Please note that all values here are machine-learned estimates of the indicated method's results, not actual calculations or measurements. Some random noise has been added.

The ML-predicted HSE06 binding energy (isolated defects minus complex) for neutral defects for the Zn_{Si}–Sc_{i} center in zinc-blende Si0.5Ge0.5 (F-43m, ordered alloy) is 2.50 eV.
If you need the stepwise interstitial binding energy for the defect in diamond-cubic Ge (Fd-3m) made by adding the Co interstitial to the dopant-decorated vacancy C2V (remark: all defects neutral), ML-predicted HSE06 gives 3.3 eV.
At the ML-predicted HSE06 level, the total cluster binding energy for a vacant site bordered by two Ge and two As in substitutional positions in silicon-I (remark: all defects neutral) is 4.16 eV.
The ML-predicted HSE06 data give the binding energy (positive if they attract) (between neutral defects) for a complex of substitutional W on the Ge site and substitutional Ru on the Ge site in zinc-blende Si0.5Ge0.5 (modeled as an ordered alloy) as about 0.5 eV.
For the pairing energy (neutral defects, energy released on pairing) of a defect pair of a Zr-on-Si substitution and interstitial Nb in zincblende Si$_{0.5}$Ge$_{0.5}$ (ordered mixed crystal), ML-predicted HSE06 yields about 1.4 eV.
If you need the interstitial binding energy (relative to the existing neutral cluster and a distant neutral interstitial, positive if bound) for an interstitial Ag atom added to the vacancy-centred Sb2V cluster in diamond-cubic germanium (Fd3̄m, no. 227), ML-predicted HSE06 gives 2.7 eV.
This section concerns a vacancy of Si next to Sr on Si's site in diamond cubic Si (Fd-3m), whose pairing energy for neutral pair from neutral constituents (positive means attraction) in ML-predicted HSE06 is about 3.2 eV.
As for a monovacancy with two S and two Ge substituted in its first shell in diamond cubic Si (Fd-3m) (remark: all defects neutral), the total binding energy with ML-predicted HSE06 comes out at 6.39 eV.
The association energy for neutral pair from neutral constituents (energy cost of separating the pair) for La on Ge's site next to interstitial S in diamond-cubic Ge (Fd-3m), according to ML-predicted HSE06, is 2.0 eV.
Within ML-predicted HSE06, the binding energy of the complex (neutral defects, energy cost of separating the pair) for a Ti–Ni defect pair (Ti_i–Ni_Ge) in diamond-cubic Ge (Fd-3m) comes to 2.43 eV.
If ML-predicted HSE06 is used for the complex formed when a single N interstitial joins a vacancy whose nearest neighbours include one Zn in diamond cubic silicon (remark: all defects neutral), the resulting interstitial trapping energy is about 4.6 eV.
ML-predicted HSE06 predicts the binding energy Eb (positive if bound) for neutral defects for the complex formed by Ge-site Cu and a F interstitial defect in zinc blende Si0.5Ge0.5 (an ordered alloy) to be 1.4 eV.
Evaluating the full dissociation energy (cost of separating the cluster into a vacancy and individual dopants, all neutral) for a dopant-vacancy complex of composition Te4V in diamond cubic Si (Fd-3m) with ML-predicted HSE06 gives 11.2 eV.
Here the binding energy (positive if they attract) (between neutral defects) for a molybdenum–zirconium defect pair (Mo_Si–Zr_i) in elemental silicon-I is given by ML-predicted HSE06 as 2.03 eV.
At the ML-predicted HSE06 level, the complex binding energy (neutral defects, positive = bound) for Cu on Ge's site next to interstitial Pt in zinc-blende SiGe (F-43m, an ordered alloy) is 1.8 eV.
Using ML-predicted HSE06, we find that the complex binding energy (neutral defects, positive if bound) for the Sc–Al complex (Sc_{Si}–Al_{Si}) in zinc-blende Si₀.₅Ge₀.₅ (ordered alloy) is 0.24 eV.
